| compound | symmetry | case | theory | formation energy E_f [eV] |
|---|---|---|---|---|
| HgBe₂N₂ | R-3m, #166 | neutral N-site vacancy (V_N), N-rich conditions | ML-DFT (r2SCAN) | 1.48 |
| Pd3GaSb | P21/m | neutral Sb vacancy, Sb-rich | ML-DFT (r2SCAN) | 1.80 |
| Ba₂InMoO₆ | Fm-3m, #225 | neutral O-site vacancy (V_O), O-rich conditions | ML-DFT (r2SCAN) | 4.64 |
| MnPd2 | Pnma | neutral Pd vacancy, Pd-rich | ML-DFT (r2SCAN) | 1.65 |
| NaThTaO₅ | P4/nmm, #129 | neutral O-site vacancy (V_O), O-rich conditions | ML-DFT (r2SCAN) | 6.10 |
| Ni₃PtN | Pm-3m, #221 | neutral N-site vacancy (V_N), N-rich conditions | ML-DFT (r2SCAN) | 0.36 |
| WPd₁₂ | Im-3, #204 | neutral W-site vacancy (V_W), W-rich conditions | ML-DFT (r2SCAN) | 1.45 |
| V₃GeC | I4/mcm, #140 | neutral C-site vacancy (v_C), C-rich conditions | ML-DFT (r2SCAN) | 1.85 |
| zinc nitride (Zn₃N₂) | Ia-3, #206 | neutral Zn-site vacancy (V_Zn), Zn-rich conditions | ML-DFT (r2SCAN) | 2.20 |
| TlAl3P4 | P-43m | neutral Tl vacancy, Tl-rich | ML-DFT (r2SCAN) | 3.62 |
| RbMnHP₃O₁₀ | C2, #5 | neutral O-site vacancy (V_O), O-rich conditions | ML-DFT (r2SCAN) | 2.92 |
| HfRh2Si2 | I4/mmm | neutral Hf vacancy, Hf-rich | ML-DFT (r2SCAN) | 3.08 |